Values estimated by a neural network for materials that may not exist (not simulated directly):

Bi2InCa (space group P4/mmm) was studied in ML-r²SCAN+rVV10, where its imaginary part of the interband dielectric function at 2 eV equals 15.3.
Within ML-DFT (r2SCAN), HfNi3Nb2 (space group P-3m1) is found to have an imaginary part of the interband dielectric function at 2 eV of 20.6.
Within ML-DFT (r2SCAN), Sr5SiPt4 (space group P4/mmm) is found to have an imaginary part of the interband dielectric function at 2 eV of 12.9.
Within ML-DFT (r2SCAN), BiAgTi4 (space group Cmmm) is found to have an imaginary part of the interband dielectric function at 2 eV of 23.7.
silver arsenide (Ag3As) (space group Pmm2) was studied in ML-DFT (r2SCAN), where its imaginary part of the interband dielectric function at 2 eV equals 19.6.
InRuZr6 (space group R-3) was studied in ML-DFT (r2SCAN), where its imaginary part of the interband dielectric function at 2 eV equals 24.7.
Within ML-r²SCAN+U, CuNiO2 (space group R-3m) is found to have an imaginary part of the interband dielectric function at 2 eV of 2.66.
AlZn3Au4Sr2 (space group P-4m2) was studied in ML-DFT (r2SCAN), where its imaginary part of the interband dielectric function at 2 eV equals 15.9.
Within ML-DFT (r2SCAN), RhSrO3 (space group Cmcm) is found to have an imaginary part of the interband dielectric function at 2 eV of 3.31.
Within ML-DFT (r2SCAN), Pt2Pd2Sn4Al3Y4 (space group P1) is found to have an imaginary part of the interband dielectric function at 2 eV of 21.3.
Cd3Ag (space group Fm-3m) was studied in ML-DFT (r2SCAN), where its imaginary part of the interband dielectric function at 2 eV equals 22.8.
Within ML-DFT (r2SCAN), CuPt5Pd6 (space group Cmmm) is found to have an imaginary part of the interband dielectric function at 2 eV of 19.3.
Ga2CaPt (space group Cmcm) was studied in ML-DFT (r2SCAN), where its imaginary part of the interband dielectric function at 2 eV equals 13.5.
Within ML-DFT (r2SCAN), ScBe3 (space group C2/m) is found to have an imaginary part of the interband dielectric function at 2 eV of 14.5.
Within ML-DFT (r2SCAN), RhPt4V3 (space group R-3m) is found to have an imaginary part of the interband dielectric function at 2 eV of 36.0.
CaSm2Ag (space group P4mm) was studied in ML-DFT (r2SCAN), where its imaginary part of the interband dielectric function at 2 eV equals 15.2.
Within ML-DFT (r2SCAN), La8AgAsIr3Pt7 (space group P4mm) is found to have an imaginary part of the interband dielectric function at 2 eV of 18.8.
Ru9Zn5Al6Sc4 (space group P-6m2) was studied in ML-DFT (r2SCAN), where its imaginary part of the interband dielectric function at 2 eV equals 22.4.
Pd2Bi2Zr3Sr (space group P-6m2) was studied in ML-DFT (r2SCAN), where its imaginary part of the interband dielectric function at 2 eV equals 15.9.
Within ML-DFT (r2SCAN), AlGa2La2 (space group C2/c) is found to have an imaginary part of the interband dielectric function at 2 eV of 24.1.
Ru3Ga4V3Hf2 (space group Fmmm) was studied in ML-DFT (r2SCAN), where its imaginary part of the interband dielectric function at 2 eV equals 26.6.
Cr3Zn (space group Pm-3n) was studied in ML-DFT (r2SCAN), where its imaginary part of the interband dielectric function at 2 eV equals 19.5.
Within ML-DFT (r2SCAN), Sn2Sr6Ge (space group P-62m) is found to have an imaginary part of the interband dielectric function at 2 eV of 21.2.
Within ML-DFT (r2SCAN), Rh5SiAs2 (space group Immm) is found to have an imaginary part of the interband dielectric function at 2 eV of 24.9.